Calculated results with some random noise added

α-quartz SiO2 in P3221, copper interstitial beside carbon on the oxygen site; approximate HSE06; energy lowering upon pairing, C_O(-1) + Cu_i(+1) → C_O–Cu_i(0): 2.67 eV
crystalline InGaZnO4, with Ga and Zn ordered in rows, Zn replacing a Ga atom paired with a Ga vacancy; approximate HSE06 (remark: Zn_Ga–v_Ga(+1) can rearrange into a lower defect; the host may rearrange around Zn_Ga–v_Ga(+1); the host may rearrange around v_Ga(0); v_Ga can rearrange into a lower defect); binding energy (positive if they attract) (Zn_Ga(+1) + v_Ga(0) → Zn_Ga–v_Ga(+1)): 1.66 eV
rutile GeO2, vacancy of Ge next to interstitial H; approximate HSE06 (remark: the host may rearrange around v_Ge–H_i(0); v_Ge–H_i can rearrange into a lower defect); transition level for 0/-2 relative to the VBM: 1.82 eV
β-Ga2O3 in C2/m, single H interstitial directly beside substitutional Li on the Ga site; approximate HSE06; binding energy with pair and constituents neutral: 4.24 eV
Ti in P63/mmc, vacancy-mediated Zn diffusion, hcp, on Ti's site, paired with a vacancy of Ti; approximate r2SCAN; migration barrier (within the (0 0 1) plane): 1.42 eV
bulk 2H-MoS2, Cl replacing a S atom paired with Se at a S site; approximate HSE06 (remark: Cl_S–Se_S(0) has its parts in two layers); charge transition level (+1/0) below the conduction band minimum: 0.47 eV
monoclinic ZrO2 in P21/c, C_O-Hf_Zr complex; approximate HSE06 (remark: the host may rearrange around C_O(+4)); charge-conserving binding energy for C_O(+4) + Hf_Zr(0) → C_O–Hf_Zr(+4): 0.04 eV
wurtzite AlN in P63mc, B substituting for Al paired with C replacing a N atom; approximate HSE06; association energy for B_Al(+1) + C_N(+1) → B_Al–C_N(+2): 1.63 eV